Estimates, from a fitted model

Columns: ML-estimated enthalpy of formation ΔH_f [eV per atom]; ML-estimated coefficient of thermal conductivity [W/(m K)]; ML-estimated volume per atom [Å³]; ML-estimated polycrystalline bulk modulus [gigapascals]
ScBi2 | -0.53, 17.6, 26.7, 60
NI3 (#148) | 0.35, 1.11, 36.7, 8.6
La2AlPrO6 | -3.73, 2.70, 13.55, 150
LiAg2O2 | -0.72, 2.11, 12.97, 79
V1.82Co0.18 | -0.08, 26.1, 13.48, 176
Re3Ge | 0.06, 12.7, 14.46, 298
V2Se | -0.57, 6.9, 15.15, 108
RbReNi2O6 | -1.61, 2.95, 14.57, 58